AgO2F (P21, No. 4) | ML-r2SCAN+rVV10 | compression modulus: 33.8 GPa
Zn3Te2Se (Cc, No. 9), N at the Se position (NSe) | ML-DFT-HSE06 (remark: further charges may be stable) | trap level E_t − E_v (0/-1): 0.04 eV
BeTiO3 (R-3c), (01-18) surface | ML-DFT-r2SCAN | surface formation energy: 1.08 J/m^2
TlNTeO3 (P-1, No. 2) | ML-DFT-r2SCAN (remark: without LO-TO splitting) | highest optical phonon frequency at Γ: 1355 cm⁻¹
InYSe2 (R-3m, No. 166), (11-20) slab | ML-DFT-r2SCAN | E_vac − E_VBM: 4.35 eV
interface between Ni (111) and bixbyite-type Y2O3 (110) | ML-r2SCAN+rVV10 with HSE06 band edges | n-SBH: 2.45 eV
Fm-3m MgS (100)/P-3m1 La2O3 (0001) heterojunction | ML-r2SCAN+rVV10 with HSE06 band edges | band offset VBM(MgS) − VBM(La2O3): 1.02 eV
NiDyGe2 (Cmcm, No. 63) | ML-DFT-r2SCAN | intraband plasma frequency: 4.68 eV
CuCaBr4 (Cmc21, No. 36) | ML-r2SCAN+rVV10 | estimated VBM–CBM gap: 0.42 eV
Cu7Sc6La14B6 (Im-3m, No. 229) | ML-DFT-r2SCAN | bulk resistivity at room temperature: 235 μΩ·cm
Sc3FeGa2In3 (P-62m), (10-10) surface | ML-DFT-r2SCAN | workfunction: 3.95 eV
CrTi4Sb2 (I4/mcm, No. 140), (001) slab | ML-DFT-r2SCAN | workfunction: 4.21 eV
SrMg2Bi2 (P-3m1), O on Bi's site, in the growth that favours it most | ML-r2SCAN+rVV10 with HSE06 band edges (remark: further charges may be stable) | midgap formation energy: 2.75 eV
stack of two SiTe2 monolayers | ML-r2SCAN+rVV10 (remark: this method failed a lab check) | separation work: 0.296 J/m^2
Pd on Si(111), with segregated S | ML-DFT-r2SCAN | interface energy per unit area: -3.77 J/m^2
Ba3Ti2O7 (Fmm2), N on O's site, in the growth that favours it most | ML-r2SCAN with HSE06 band edges (remark: further charges may be stable) | midgap formation energy: 1.79 eV
F-43m BN (110) covered by P-3c1 Mg4Nb2O9 (0001) | ML-r2SCAN+rVV10 (remark: this method failed a lab check) | interface separation energy: 0.55 J/m^2
titanium nickel tin (F-43m, No. 216) | ML-DFT-PBEsol | modulus of rigidity (G): 73 GPa
Zr4RhZn (P4/mmm) | ML-DFT-r2SCAN | compression modulus: 119 GPa
a-Si0.59Sr0.41O1.156N0.289 | an ML model of a learned potential | density: 3.46 g/cm^3
Au solute in Cu at 500 K | ML-DFT-r2SCAN | free energy of solute segregation to grain boundaries: -0.33 eV
WCaRa2O6 (C2/m, No. 12) | ML-r2SCAN+U | electron effective mass: 0.86 m0
Ba2Hf7O16 (R-3), at 300 K | ML-DFT-r2SCAN | lattice thermal conductivity without isotope scattering: 5.2 W/m·K
Cd3MgY2As2Se4 (R-3, No. 148) | ML-r2SCAN and r2SCAN+rVV10 | ε(0): 18.5